amorphous Al43La21Ni19Hf17 oxide / ML-r2SCAN+rVV10 (remark: a learned potential made the glass) / formation energy per atom (E_form): -3.26 eV per atom
P-43m Cu3TaTe4(110) on Pa-3 PtP2(110) / ML-r2SCAN+rVV10 (remark: this method failed a lab check) / separation work: 1.11 J/m²
Pt8Zn in P4 / ML-r2SCAN / plasma frequency: 5.61 eV
Te0.52Ge0.35La0.13O1.581N0.236 glass / ML-r2SCAN (remark: a learned potential made the glass) / static dielectric constant ε0: 15.7
As25Ge2Sb70S3 glass / an ML model of a learned potential / specific mass: 5.69 g/cm³
monolayer GaS on AuIn2(111) / ML-r2SCAN+rVV10 with HSE06 band edges (remark: this method failed a lab check) / n-SBH: 0.60 eV
UHTeI in R3m / ML-r2SCAN+rVV10 / plasma frequency: 0.40 eV
AgSbP2O8 in P-3, #147 / ML-r2SCAN+U / shear modulus: 28.1 GPa
Al4B6O15 in P61, #169 / ML-r2SCAN+U / shear modulus: 93 GPa
Ge19Sb6Se68S7 glass / ML-r2SCAN+D3 (remark: a learned potential made the glass) / estimated electronic gap not counting tail states: 1.72 eV
AlCaSbTe in P1, #1, (01-1) surface plane / ML-r2SCAN / E_vac − E_VBM: 4.79 eV
Nb3In on top of AlGaN2(000-1) / ML-r2SCAN with HSE06 band edges (remark: this method failed a lab check) / n-SBH: 1.66 eV
monolayer Sb2Te3 on NiAl(110) / ML-r2SCAN+rVV10 / unrelaxed separation energy per unit area: 1.02 J/m²
Cr2SiSeS3O in Pm, #6 / ML-r2SCAN+rVV10 / K0: 47.5 GPa
Th2AgK3O6 in C2/c, #15 / ML-r2SCAN / me*: 0.87 m_e
37.9La2O3–49.7ZrO2–12.4MgO glass (mol%) / ML-r2SCAN (remark: a learned potential made the glass) / static dielectric constant ε0: 24.6